# ML estimates for real and hypothetical materials (not first-principles results)

CuPtRhS4 [Imma] was studied in ML-r2SCAN, where its vibrational free energy at 50 K equals 45.5 meV atom⁻¹.